Learned estimates of DFT results for real and hypothetical materials (not simulated directly).

Q: What does ML-r2SCAN+rVV10 give for holmium arsenide (100) [Fm-3m] on a cadmium sulfide (110) [F-43m] substrate (remark: this method failed a lab check)?
A: The interfacial work of separation is 0.74 J m⁻².

Task: estimate the ML-r2SCAN+rVV10 result for platinum ditelluride (0001) [P-3m1] on a trinickel phosphide (110) [I-4] substrate (remark: this method failed a lab check).
Answer: interfacial work of separation 1.23 J m⁻²

Task: estimate the ML-r2SCAN+rVV10 result for SrMg2As2 (0001) [P-3m1] on a dicobalt boride (110) [I4/mcm] substrate (remark: this method failed a lab check).
Answer: interfacial work of separation 2.53 J m⁻²

Q: What does ML-r2SCAN+rVV10 give for CuAu3 (100) [Pm-3m] on a barium stannate (110) [Pm-3m] substrate (remark: this method failed a lab check)?
A: The interfacial work of separation is 1.51 J m⁻².

Task: estimate the ML-r2SCAN+rVV10 result for calcium dialuminate (110) [C2/c] on a titanium disilicide (001) [Fddd] substrate, fit 2 (remark: this method failed a lab check).
Answer: interfacial work of separation 1.81 J m⁻²

Q: What does ML-r2SCAN+rVV10 give for P4/mmm TaRu(110) on Fm-3m Cu(110), fit 4 (remark: this method failed a lab check)?
A: The interfacial work of separation is 3.96 J m⁻².

Q: What does ML-r2SCAN+rVV10 give for I41/amd TiO2(112) on Pmc21 AlGaN2(100) [wurtzite (11-20)], fit 3 (remark: this method failed a lab check)?
A: The interfacial work of separation is 2.76 J m⁻².

Task: estimate the ML-r2SCAN+rVV10 result for Pnma SrV2O6(001) on P63/mmc MoTe2(0001) (remark: this method failed a lab check).
Answer: interfacial work of separation 0.30 J m⁻²

Task: estimate the ML-r2SCAN+rVV10 result for potassium tetrachloropalladate(II) (111) [P4/mmm] on a barium titanate (010) [Amm2] substrate (remark: this method failed a lab check).
Answer: interfacial work of separation 0.59 J m⁻²

Task: estimate the ML-r2SCAN+rVV10 result for lead tetrafluoride (001) [I4/mmm] on a magnesium orthosilicate (010) [Pnma] substrate (remark: this method failed a lab check).
Answer: interfacial work of separation 1.46 J m⁻²

Q: What does ML-r2SCAN+rVV10 give for barium sulfide (100) [Fm-3m] on a ScAl3N4 (010) [Cm] [wurtzite (11-20)] substrate (remark: this method failed a lab check)?
A: The interfacial work of separation is 0.76 J m⁻².

Task: estimate the ML-r2SCAN+rVV10 result for silicon (100) [Fd-3m] on a strontium metaniobate (010) [P2_1/c] substrate, fit 2 (remark: this method failed a lab check).
Answer: interfacial work of separation 1.34 J m⁻²

Task: estimate the ML-r2SCAN+rVV10 result for niobium nitride (10-11) [P-6m2] on a palladium (100) [Fm-3m] substrate (remark: this method failed a lab check).
Answer: interfacial work of separation 4.66 J m⁻²

Task: estimate the ML-r2SCAN+rVV10 result for bismuth (0001) [R-3m] on a beryllium aluminate (101) [Pnma] substrate (remark: this method failed a lab check).
Answer: interfacial work of separation 0.52 J m⁻²

Task: estimate the ML-r2SCAN+rVV10 result for YCuO2 (10-10) [P6_3/mmc] on a Sb2TeSe2 (0001) [R3m] substrate (remark: this method failed a lab check).
Answer: interfacial work of separation 0.35 J m⁻²

Task: estimate the ML-r2SCAN+rVV10 result for F-43m ZnTe(110) on F-43m GaP(110), fit 3 (remark: this method failed a lab check).
Answer: interfacial work of separation 0.62 J m⁻²

Task: estimate the ML-r2SCAN+rVV10 result for lithium bromide (100) [Fm-3m] on a copper (111) [Fm-3m] substrate (remark: this method failed a lab check).
Answer: interfacial work of separation 0.64 J m⁻²

Q: What does ML-r2SCAN+rVV10 give for silicon (100) [Fd-3m] on a silicon (100) [Fd-3m] substrate, fit 2 (remark: this method failed a lab check)?
A: The interfacial work of separation is 2.58 J m⁻².

Task: estimate the ML-r2SCAN+rVV10 result for barium hexafluorogermanate (01-12) [R-3m] on a hafnium oxide (001) [P4_2/nmc] substrate (remark: this method failed a lab check).
Answer: interfacial work of separation 0.80 J m⁻²

Task: estimate the ML-r2SCAN+rVV10 result for lithium chloride (100) [Fm-3m] on a zinc germanium phosphide (100) [I-42d] substrate (remark: this method failed a lab check).
Answer: interfacial work of separation 0.22 J m⁻²

Q: What does ML-r2SCAN+rVV10 give for calcium peroxide (001) [I4/mmm] on a tantalum oxynitride (11-1) [P2_1/c] substrate (remark: this method failed a lab check)?
A: The interfacial work of separation is 0.90 J m⁻².

Task: estimate the ML-r2SCAN+rVV10 result for lead telluride (100) [Fm-3m] on a Mo5Ge3 (101) [I4/mcm] substrate (remark: this method failed a lab check).
Answer: interfacial work of separation 1.70 J m⁻²

Q: What does ML-r2SCAN+rVV10 give for Im-3m K(110) on Pmc21 AlGaN2(010) [wurtzite (10-10)] (remark: this method failed a lab check)?
A: The interfacial work of separation is 0.85 J m⁻².

Q: What does ML-r2SCAN+rVV10 give for MgPdF6 (01-12) [R-3] on a Fe3Al2Si3 (001) [P-1] substrate (remark: this method failed a lab check)?
A: The interfacial work of separation is 4.70 J m⁻².